| crystal | space group | method | static relative permittivity |
|---|---|---|---|
| NaNd2RuO6 | P21/c | ML-DFT-r2SCAN | 18.7 |
| CoC4Br6 | #58 | ML-r²SCAN and HSE06 | 4.76 |